{"compound": "orthorhombic KCa₂TcN₄", "space_group": "Pmn2₁", "method": "ML-r2SCAN", "average electron effective mass [m₀]": 2.9}
{"compound": "orthorhombic Ge₂S₃", "space_group": "Pnma", "method": "ML-r2SCAN, over all directions", "average electron effective mass [m₀]": 0.67}
{"compound": "orthorhombic Sr₃VScO₇", "space_group": "Aem2", "method": "ML-r2SCAN+U", "average electron effective mass [m₀]": 1.46}
{"compound": "trigonal Sr₆N₃Cl₂F", "space_group": "P-3m1", "method": "ML-r2SCAN", "average electron effective mass [m₀]": 0.50}
{"compound": "Gd2Ga4Ni2O11", "space_group": "Cmm2", "method": "ML-r2SCAN", "average electron effective mass [m₀]": 0.42}
{"compound": "rhombohedral Cd₃Fe₃Sn₂P₆Pt₆O₃₆", "space_group": "R3", "method": "ML-r2SCAN+U", "average electron effective mass [m₀]": 5.1}
{"compound": "monoclinic CsNaLiP", "space_group": "P2₁/m", "method": "ML-r2SCAN", "average electron effective mass [m₀]": 0.253}
{"compound": "C20H8Cl2N4O4", "space_group": "P-1", "method": "ML-r2SCAN+rVV10", "average electron effective mass [m₀]": 4.8}
{"compound": "triclinic C₂₀H₂₅NO₄", "space_group": "P1", "method": "ML-r2SCAN+rVV10", "average electron effective mass [m₀]": 9.5}
{"compound": "cubic La(BH₄)₃", "space_group": "Fm-3c", "method": "ML-r2SCAN", "average electron effective mass [m₀]": 4.8}
{"compound": "monoclinic Ra₃Al₂Te₆", "space_group": "C2/c", "method": "ML-r2SCAN+rVV10", "average electron effective mass [m₀]": 0.90}
{"compound": "SrHgO2F2", "space_group": "P-1", "method": "ML-r2SCAN+rVV10", "average electron effective mass [m₀]": 1.84}
{"compound": "triclinic Sc₂Bi₃Cl₃O₁₀", "space_group": "P-1", "method": "ML-r2SCAN+rVV10", "average electron effective mass [m₀]": 0.90}
{"compound": "Ba2Sc2MgW2O12", "space_group": "R-3m", "method": "ML-r2SCAN+U", "average electron effective mass [m₀]": 1.67}
{"compound": "cubic BaSrAgBi", "space_group": "F-43m", "method": "ML-HSE06 + SOC", "average electron effective mass [m₀]": 0.139}
{"compound": "trigonal CsMgCrF₆", "space_group": "P312", "method": "ML-r2SCAN+U+rVV10", "average electron effective mass [m₀]": 21.2}